Estimated by a model fitted to DFT

formula; space group; case; functional; result
wurtzite GaN; -; first-neighbour pair formed by Cl substituting for N and the Lu_Ga substitutional defect; ML-estimated HSE06; pair binding energy at total charge 0 0.15 eV
monoclinic HfO2; -; Hf interstitial next to interstitial N; ML-estimated HSE06; binding energy (positive if they attract) (Hf_i(+1) + N_i(-3) → Hf_i–N_i(-2)) 1.61 eV
diamond cubic Si; -; interstitial cobalt beside a C_i interstitial; estimated HSE06; complex binding energy, C_i(-1) + Co_i(0) → C_i–Co_i(-1) 1.7 eV
alpha-Al2O3; R-3c; Ti on Al's site next to interstitial Li; ML-predicted HSE06; energy gain upon Ti_Al(+1) + Li_i(+1) → Ti_Al–Li_i(+2) -0.38 eV
hafnon, HfSiO4; -; Al on Hf's site next to a vacancy of Si; ML-predicted HSE06; fixed-charge binding energy for Al_Hf(-1) + v_Si(-1) → Al_Hf–v_Si(-2) 0.3 eV
litharge-type SnO; -; 1NN complex of the Ge_Sn substitutional defect with substitutional Ge on the Sn site; estimated HSE06; charge-neutral pair binding energy -0.03 eV
Si2N2O; Cmc21; complex of Ca on the Si site and a Ga_O substitution; ML-estimated HSE06; binding energy (positive if they attract) (Ca_Si(-2) + Ga_O(0) → Ca_Si–Ga_O(-2)) 0.96 eV
w-AlN; -; C on N's site next to interstitial O; surrogate HSE06; binding energy, neutral complex from neutral partners 1.32 eV